Crystal & Symmetry & Functional & Average interband contribution to Im(ε) in the 800–2500 nm range \\
\hline
Nd$_{2}$Zn$_{10}$Co$_{3}$P$_{2}$Pt$_{6}$ & P4mm, No. 99 & ML-r2SCAN & 41.7 \\
Sc4Rh4S3O & Pmm2 & ML-r2SCAN & 21.3 \\
Y6Ni6Sn6SeN2 & P-6 & ML-r2SCAN & 22.2 \\
CaNi$_{3}$Sn$_{2}$ & P6/mmm, No. 191 & ML-r2SCAN & 28.1 \\
HgGaAl & I4mm, No. 107 & ML-r2SCAN & 59.0 \\
Ag$_{4}$Au$_{3}$Y & C2/m, No. 12 & ML-r2SCAN & 40.5 \\
Sr$_{2}$Zn$_{4}$In$_{3}$Sn & P-4m2, No. 115 & ML-r2SCAN & 22.7 \\
Zn$_{2}$CrIr & Fm-3m, No. 225 & ML-r2SCAN & 20.7 \\
Y$_{3}$CaAu$_{4}$ & P4/mmm, No. 123 & ML-r2SCAN & 21.2 \\
Sc$_{5}$OAs$_{2}$ & Pbam, No. 55 & ML-r2SCAN & 28.6 \\
Rh$_{3}$As$_{2}$ & P-4m2, No. 115 & ML-r2SCAN & 25.5 \\
Tl4PbBi3 & Im-3m & ML-r2SCAN & 50.6 \\